Machine-learning estimates, not calculations

Crystal  Symmetry  System  Functional  Migration barrier [eV]
rock-salt TiN  No. 225  N-vacancy-assisted migration of N-site Pt  ML-r2SCAN  3.51